Estimates for ideal, clean interfaces

Pm-3m HoRh(110)/Immm K2PtS2(011); ML-r²SCAN+rVV10 (remark: this method failed a lab check: work of separation); work per unit area to separate the interface into two free surfaces 0.97 J m-2
Cmce P(010) on Pm-3m LaAlO3(110); ML-r²SCAN+rVV10; work per unit area to separate the interface into two free surfaces 0.4 J m-2
Fd-3m Si(111)/Fm-3m KBr(100); ML-r²SCAN+rVV10; work per unit area to separate the interface into two free surfaces 0.41 J m-2
I-42d CdSiAs2(101)/Fm-3m PbS(100); ML-r²SCAN+rVV10; work per unit area to separate the interface into two free surfaces 0.31 J m-2
Im-3m Cr(110) on F-43m BeTe(110); ML-r²SCAN+rVV10 (remark: this method failed a lab check: work of separation); work per unit area to separate the interface into two free surfaces 1.86 J m-2
Fd-3m Ge(110)/P-43m Cu3NbS4(110); ML-r²SCAN+rVV10; work per unit area to separate the interface into two free surfaces 1.05 J m-2
P63/mmc NiAs(10-11)/P-31m BaSb2O6(11-20); ML-r²SCAN+rVV10 (remark: this method failed a lab check: work of separation); work per unit area to separate the interface into two free surfaces 1.16 J m-2
Pmmn Ag3Sn(100)/I4/mmm In(101); ML-r²SCAN+rVV10; work per unit area to separate the interface into two free surfaces 1.27 J m-2